| crystal | symmetry | system | functional | remark | result |
|---|---|---|---|---|---|
| SiSnH₆O | P2₁2₁2₁, orthorhombic | - | ML-r²SCAN shifted to the HSE06 gap + spin-orbit coupling | - | long-wavelength refractive-index anisotropy 0.051 |
| zinc gold bromide (ZnAu₂Br₈) | C2/m, monoclinic | - | ML-r²SCAN+rVV10 | - | estimated lowest direct bandgap 1.12 eV |
| magnesium zinc selenide (MgZn₃Se₄) | I4̄2m, tetragonal | Al_{Zn} defect, under the most favorable growth conditions for the defect | ML-r²SCAN with HSE06 band edges | further charges may be stable | defect formation energy of the +1 charge state for EF at the valence band edge -1.73 eV |
| Ti3GaAl3 | P63/m | - | ML-DFT (r2SCAN) | - | R(550 nm) 51.8 % |
| N₂Ir | P3̄m1, trigonal | - | ML-DFT (r2SCAN) | - | ε2 at 5 eV excluding the intraband (Drude) term 7.53 |
| V3Zn3C | Fd-3m | - | ML-DFT (r2SCAN) | - | total magnetic moment per atom 0.001 μB per atom |
| Sc-Fe-Ir compound Sc₆FeIr | I4/mmm, tetragonal | - | ML-DFT (r2SCAN) | - | ħω_p,min 1.89 eV |
| magnesium selenide (MgSe) | Fm3̄m, cubic | Y_{Mg} defect | ML-r²SCAN with HSE06 band edges | further charges may be stable | (+1/0) charge transition level below the CBM 0.02 eV |